Machine-learning estimates, not calculations

Task: estimate the ML-estimated HSE06 result for a nearest-neighbor S_{Si}–F_{i} pair in zinc-blende SiC.
Answer: binding energy (isolated defects minus complex) for (S_{Si}–F_{i})^{0} from S_{Si}^{+} + F_{i}^{-} 1.07 eV

Task: estimate the ML-predicted HSE06 result for As on B's site next to Si on B's site in h-BN (P63/mmc).
Answer: binding energy (isolated defects minus complex) for Fermi energy at the valence band edge -1.77 eV

Task: estimate the ML-HSE06 result for a nearest-neighbor Ca_{Al}–Zn_{Al} pair in alpha-Al2O3 (#167).
Answer: binding energy (isolated defects minus complex) for (Ca_{Al}–Zn_{Al})^{0} from Ca_{Al}^{0} + Zn_{Al}^{0} 0.58 eV

Task: estimate the surrogate HSE06 result for a nearest-neighbor I_{O}–F_{i} pair in argutite (GeO2).
Answer: binding energy (isolated defects minus complex) for neutral pair from neutral constituents 3.52 eV

Task: estimate the estimated HSE06 result for Ta on Hf's site next to interstitial C in monoclinic HfO2 (P21/c).
Answer: binding energy (isolated defects minus complex) for Fermi level at the host's own trapped hole's level -0.8 eV

Task: estimate the ML-estimated HSE06 result for a nearest-neighbor Al_{Sc}–Ga_{Sc} pair in C-type Sc2O3.
Answer: binding energy (isolated defects minus complex) for (Al_{Sc}–Ga_{Sc})^{2-} from Al_{Sc}^{0} + Ga_{Sc}^{2-} 0.3 eV

Q: What does surrogate HSE06 give for a nearest-neighbor As_{Si}–Pd_{Si} pair in diamond cubic Si?
A: The binding energy (isolated defects minus complex) for Fermi energy at mid-gap is 0.49 eV.

Task: estimate the ML-predicted HSE06 result for a nearest-neighbor Cu_{Si}–F_{i} pair in α-quartz SiO2 (#154).
Answer: binding energy (isolated defects minus complex) for neutral pair from neutral constituents 1.63 eV

Q: What does estimated HSE06 give for a nearest-neighbor Sb_{Ge}–K_{i} pair in diamond-cubic Ge?
A: The binding energy (isolated defects minus complex) for Fermi energy at mid-gap is -0.25 eV.

Q: What does ML-HSE06 give for N on P's site next to Zr on In's site in zinc-blende InP (F-43m)?
A: The binding energy (isolated defects minus complex) for (N_{P}–Zr_{In})^{+} from N_{P}^{0} + Zr_{In}^{+} is 0.06 eV.

Task: estimate the ML-HSE06 result for a nearest-neighbor Sc_{Zr}–Si_{O} pair in monoclinic ZrO2 (#14).
Answer: binding energy (isolated defects minus complex) for Fermi level at the host's own trapped hole's level 1.27 eV

Q: What does ML-HSE06 give for Li on Ga's site next to Y on Ga's site in wurtzite GaN (P63mc)?
A: The binding energy (isolated defects minus complex) for neutral pair from neutral constituents is 0.35 eV.

Q: What does estimated HSE06 give for Sc on Ga's site next to interstitial H in beta-Ga2O3 (C2/m)?
A: The binding energy (isolated defects minus complex) for neutral pair from neutral constituents is 0.09 eV.

Task: estimate the estimated HSE06 result for a nearest-neighbor Ca_{Ga}–Si_{As} pair in zinc-blende GaAs.
Answer: binding energy (isolated defects minus complex) for (Ca_{Ga}–Si_{As})^{2-} from Ca_{Ga}^{-} + Si_{As}^{-} -0.67 eV

Task: estimate the surrogate HSE06 result for a nearest-neighbor I_{O}–H_{i} pair in monoclinic HfZrO4 (#7) (ordered alloy).
Answer: binding energy (isolated defects minus complex) for (I_{O}–H_{i})^{6+} from I_{O}^{5+} + H_{i}^{+} -0.33 eV

Task: estimate the surrogate HSE06 result for a nearest-neighbor Ge_{C}–F_{i} pair in diamond (C).
Answer: binding energy (isolated defects minus complex) for Fermi energy at the conduction band edge -0.27 eV

Q: What does surrogate HSE06 give for Y on Ga's site next to Y on In's site in InGaZnO4 (P2/m) (an ordered alloy)?
A: The binding energy (isolated defects minus complex) for (Y_{Ga}–Y_{In})^{+} from Y_{Ga}^{+} + Y_{In}^{0} is 0.09 eV.

Q: What does estimated HSE06 give for a nearest-neighbor Al_{Si}–Na_{i} pair in β-Si3N4?
A: The binding energy (isolated defects minus complex) for Fermi energy at the conduction band edge is -0.21 eV.

Q: What does ML-predicted HSE06 give for a nearest-neighbor Se_{S}–Sr_{Mo} pair in 2H-MoS2 (#194)?
A: The binding energy (isolated defects minus complex) for neutral pair from neutral constituents is 0.19 eV.

Q: What does ML-predicted HSE06 give for C on O's site next to interstitial Cl in rhombohedral LaAlO3 (R-3c)?
A: The binding energy (isolated defects minus complex) for (C_{O}–Cl_{i})^{2+} from C_{O}^{2+} + Cl_{i}^{0} is 1.91 eV.